ML-DFT (r2SCAN) gives Mg4Pt2In (R-3m) a stiffness coefficient c44 of 28.8 GPa.